Rough figures, taken from calculations and perturbed at random

approximate DFT-r2SCAN predicts that the iron–vacancy pair moving on the indium sublattice in InP (indium phosphide) (charge state -3, unpaired electrons: 5) has a migration barrier for 3D diffusion of 1.78 eV. approximate DFT-HSE06 predicts that C migration by the interstitial mechanism in BN (F-43m) (zinc-blende, charge +2) has a migration barrier for 3D diffusion of 1.21 eV. approximate DFT-HSE06 gives nickel interstitial migration in bixbyite scandium oxide (charge state +2, unpaired electrons: 2) a migration barrier for 3D diffusion of 1.99 eV. approximate DFT-r2SCAN gives the ruthenium–vacancy pair moving on the titanium sublattice in TiN (titanium nitride) (remark: The lowest form has the vacancy as far from the guest as the definition allows, so they may repel, and be kept together only by the definition) a migration barrier for 3D diffusion of 4.1 eV.